According to ML-RPBE, the (10-17) surface of Li4Pm2TlAl in R-3m has a DFT (RPBE) adsorption energy for H* of -0.69 eV.

At the ML-r²SCAN level, the interface between crystalline Ga3Cu and a-ZrO2, interfacial oxygen 7 nm⁻² (remark: a learned potential made the glass) shows a work per unit area to separate the interface without relaxation of 3.00 J/m².

At the ML-DD-RSH-CAM level, the Pd_{Al} defect in W4Al3CoY4O24 in P1, triclinic (remark: further charges may be stable) shows an acceptor ionization energy (0/−) of 3.75 eV.

At the ML-r2SCAN+rVV10 with HSE06 band edges level, TaO2(100) [P42/mnm]/InB3N4(010) [Cm] [wurtzite (11-20)] (remark: this method failed a lab check) shows an Ec − EF at the interface of 1.21 eV.

At the ML-RPBE level, the (01-1) surface of Ru2O7S in P-1, triclinic shows a DFT (RPBE) adsorption energy for S* of 0.34 eV.

At the ML-r2SCAN+rVV10 level, Rb2O(110) [Fm-3m] on a BaSnO3(110) [Pm-3m] substrate, coincidence cell 2 (remark: this method failed a lab check) shows an ideal work of separation (W_sep) of 1.08 J/m².

At the ML-r²SCAN level, the (120) surface of Cd5OS4 in I-4, tetragonal shows an IP of 6.20 eV.

At the ML-r²SCAN level, a neutral Zr vacancy in Hf4ZrC4 in P-1 (Zr-rich) shows a defect formation enthalpy ΔHf of 5.81 eV.